Wherever a method is named below, the value is a machine-learned estimate of what it would give, not a calculation or measurement. Some random noise has been added.

Entry for the Nb_i defect bound to the dopant-decorated vacancy Si4V in diamond-cubic Ge (Fd-3m) (remark: all defects neutral): ML-HSE06 binding energy of the added interstitial = about 3.6 eV.
Method: ML-HSE06; property: complex binding energy for neutral defects (> 0 is attractive); structure: As on Si's site next to S on Si's site in diamond cubic Si (Fd-3m); value: about 1.3 eV.
In the ML-HSE06 description of a cluster of one Sn and three C substituted next to a vacancy in α-Ge, the total binding energy (energy released on assembling the neutral cluster from isolated neutral defects) is 0.6 eV.
The cumulative binding energy for the dopant-decorated vacancy As2C2V in diamond cubic Si (Fd-3m) (remark: all defects neutral), according to ML-HSE06, is 4.8 eV.
With ML-HSE06, the E_bind (energy released on pairing) for neutral pair from neutral constituents for the Si_Ge-Naᵢ associate in diamond-cubic germanium is 0.46 eV.
Property: complex binding energy for neutral pair from neutral constituents (isolated defects minus complex); system: the (Y_Si + Pt_i) complex in diamond cubic Si; ML-HSE06 value: about 2.6 eV.
The entry for Mg on Ge's site next to interstitial Nb in zinc-blende SiGe (F-43m, an ordered alloy) records the ML-HSE06 binding energy (positive means attraction) for neutral defects as about 2.16 eV.
If ML-HSE06 is used for a cluster of one Bi and three C substituted next to a vacancy in diamond-cubic germanium (Fd-3m) (remark: all defects neutral), the resulting total binding energy is 2.7 eV.
With ML-HSE06, the incremental binding energy (separate cluster and interstitial minus the combined complex, all neutral) for the dopant-decorated vacancy Mg3V in diamond-cubic germanium with the hafnium interstitial attached is 2.4 eV.
The ML-HSE06 functional places the Eb (neutral pair from neutral constituents, positive if bound) for a Li–Cr defect pair (Li_Ge–Cr_i) in zinc-blende Si0.5Ge0.5 (F-43m, cubic, an ordered alloy) at 2.4 eV.
When Ca on Si's site next to Ni on Si's site in zinc-blende SiGe (F-43m, an ordered alloy) is treated with ML-HSE06, the binding energy (energy cost of separating the pair) for neutral pair from neutral constituents is about 1.1 eV.
Within ML-HSE06, the Eb (positive = bound) for neutral pair from neutral constituents for Sn on Ge's site next to interstitial C in diamond-cubic Ge (Fd-3m) comes to 0.22 eV.
The ML-HSE06 result for the E_bind for neutral pair from neutral constituents (isolated defects minus complex) of the Se-O pair (Se(Ge)–O(i)) in zinc-blende Si0.5Ge0.5 (ordered alloy) is 1.6 eV.
For reference, the ML-HSE06 total association energy (energy released when the vacancy and all dopants come together, all species neutral) for the dopant-decorated vacancy Bi3SV in diamond-cubic Ge (Fd-3m) is 6.9 eV.
Using ML-HSE06, we find that the binding energy (positive if they attract) (between neutral defects) for a W interstitial next to a Co substitutional (W_i–Co_Ge) in diamond-cubic Ge is 2.5 eV.
The value we adopt for the ML-HSE06 interstitial trapping energy of a dopant-vacancy complex of composition B3V in diamond-cubic germanium after capturing an extra lithium atom between lattice sites (remark: all defects neutral) is 2.2 eV.
